Crystal & Space group & Theory & Electron effective mass [m₀] \\
\hline
SrMnTeO6 & P312 & ML-r²SCAN+U & 6.0 \\
CH6FN2NaO2 & Pmn21 & ML-r²SCAN+rVV10 & 0.76 \\
SnP2O7 & P-1 & ML-r²SCAN & 0.63 \\
ScHfC2N5 & P-1 & ML-r²SCAN+rVV10 & 1.21 \\
Ta3InO9 & C2/c & ML-HSE06 with spin-orbit coupling where it matters, over all directions & 1.14 \\
Mg3GeF8 & R-3m & ML-r²SCAN+rVV10 & 1.04 \\
P13H24Au2C13N2O2 & I-42m & ML-r²SCAN+rVV10 & 2.31 \\
Hf5SrBa4O15 & R-3m & ML-r²SCAN & 0.67 \\
Mg3Ga3B3C7 & Pnnm & ML-r²SCAN & 0.45 \\
AlCdCl4 & P-1 & ML-r²SCAN+rVV10 & 0.91 \\
Rb2MgSiS4 & Fddd & ML-r²SCAN+rVV10 & 0.46 \\
PuFrSbO6 & Imma & ML-r²SCAN+U & 2.60 \\